Estimated by a model fitted to DFT

Calculations on Hf-vacancy-assisted migration of Hf-site Be in polar orthorhombic HfO₂ (Pca2₁, no. 29) (6- charge state) with ML-predicted r²SCAN yield a migration barrier of 1.89 eV. With ML-HSE, we obtain for interstitial Y diffusion in zircon-type HfSiO₄ (I4₁/amd, no. 141) (3+ charge state) a migration barrier of 1.2 eV. With ML-predicted HSE, we obtain for Ga migration by the vacancy mechanism in Y3Al5O12 (Ia-3d) (garnet, on O's site, paired with a vacancy of O, charge -1) a migration barrier of 3.27 eV. With ML-estimated r²SCAN, we obtain for Mo migration by the interstitial mechanism in C (Fd-3m) (diamond-cubic, charge +2) a migration barrier of 3.06 eV. With estimated r²SCAN, we obtain for B-vacancy-assisted migration of B-site Ge in zinc-blende BAs (F4̄3m, no. 216) (neutral charge state) a migration barrier of 3.85 eV. With ML-estimated r²SCAN, we obtain for interstitial H diffusion in zinc-blende InP (F4̄3m, no. 216) (1- charge state) a migration barrier of 1.17 eV. With surrogate HSE, we obtain for interstitial Ti diffusion in diamond-cubic Ge (Fd3̄m, no. 227) (neutral charge state) a migration barrier of 1.27 eV. Calculations on interstitial Ge diffusion in cuprite Cu₂O (Pn3̄m, no. 224) (neutral charge state) with ML-estimated r²SCAN yield a migration barrier of 0.56 eV.